Estimated by a model fitted to DFT

YF3 in Pnma, I migration by the interstitial mechanism, orthorhombic, charge +1 by surrogate r2SCAN meta-GGA → migration barrier 0.89 eV
GeO2 in P42/mnm, Nb migration by the interstitial mechanism, rutile, charge +2 by ML-HSE06 hybrid DFT → migration barrier 1.9 eV
rutile titanium dioxide, vacancy-assisted diffusion of substitutional phosphorus on oxygen sites, -1 charge state by estimated HSE06 hybrid DFT → migration barrier 2.62 eV
3C-silicon carbide, vacancy-assisted diffusion of substitutional hafnium on silicon sites, -2 charge state by ML-r2SCAN meta-GGA → migration barrier 3.99 eV
zincblende cadmium telluride, interstitial titanium diffusion, +2 charge state by ML-r2SCAN meta-GGA → migration barrier 0.98 eV
Si in Fd-3m, Cl migration by the interstitial mechanism, diamond-cubic, charge -1 by ML-estimated r2SCAN meta-GGA → migration barrier 1.17 eV
ZnTe in F-43m, Se migration by the vacancy mechanism, zinc-blende, on Te's site, paired with a vacancy of Te, charge +2 by ML-predicted HSE06 hybrid DFT → migration barrier 1.53 eV
β-gallium oxide, interstitial palladium diffusion, +2 charge state by estimated HSE06 hybrid DFT → migration barrier 0.89 eV